A fitted model's guesses for real and hypothetical materials (not first-principles results):

## TlGaSe2 (R-3m)
ML-r²SCAN results
me*: 0.27 m0

## SrGeSeO6 (P312)
ML-r²SCAN results
me*: 0.6 m0

## FrLa5S8 (C2/m)
ML-r²SCAN results
me*: 1.0 m0

## In3BiP4Se12S4 (P1)
ML-r2SCAN+rVV10 results
me*: 1.2 m0

## RaFe2O6 (P1)
ML-r²SCAN results
me*: 5 m0

## Rb2NaGaP2 (Ibam)
ML-r2SCAN+rVV10 results
me*: 0.5 m0

## Tl2BaThS4 (P2/m)
ML-r2SCAN+rVV10 results
me*: 1.0 m0

## RbH3P2O7·H2O (P-1)
ML-r²SCAN results
me*: 0.5 m0

## Na3Y2USe6 (C2/m)
ML-r2SCAN+rVV10 results
me*: 0.5 m0

## HfGeVO6 (P4_2nm)
ML-r2SCAN+U results
me*: 9 m0

## C6H8BaN6O8 (C2/m)
ML-r2SCAN+rVV10 results
me*: 5 m0

## Fe2VO5 (Cmc2_1)
ML-r2SCAN+U results
me*: 11 m0

## Ba3BeTa2O9 (P-3m1)
ML-r²SCAN results
me*: 0.9 m0

## LiAcUO5 (C2/c)
ML-r²SCAN results
me*: 26 m0

## La2ONCl (C2/m)
ML-r²SCAN results
me*: 1.5 m0

## ScInOS (R3m)
ML-r²SCAN results
me*: 0.7 m0